Learned estimates of DFT results for materials that may not exist (not first-principles results)

With ML-r2SCAN+rVV10 with HSE06 band edges, we obtain for orthorhombic BiVO4(010)/orthorhombic YF3(101) a hole barrier from BiVO4 into YF3 of 2.77 eV.
Calculations on amorphous La52Zn48 oxide with ML-r2SCAN+rVV10 (remark: a learned potential made the glass) yield an elastic modulus of 78 GPa.
With ML-r2SCAN meta-GGA, we obtain for Nb2MoTe4 in I4/mmm a plasma energy ħω_p of 2.19 eV.
With ML-r2SCAN meta-GGA, we obtain for the LaNa(SeO4)2 (001) surface in P-1 (from the bulk band edges) a VBM depth below vacuum of 8.16 eV.
Calculations on amorphous As73La21Ti6 oxynitride with 33% N with ML-HSE06 hybrid DFT (remark: a learned potential made the glass) yield an estimated band gap including tail states of 3.28 eV.
Calculations on the W2Se3S (0001) surface in P63/mmc with ML-r2SCAN+rVV10 yield a VBM depth below vacuum of 5.33 eV.
Calculations on LuGa3O6 in Pbca with ML-r2SCAN meta-GGA yield a CBM effective mass of 0.32 mₑ.
With ML-r2SCAN meta-GGA, we obtain for a neutral Si-site vacancy in Y10NiSi5 in Fmm2 (Si-rich chemical potentials) a formation enthalpy of 2.82 eV.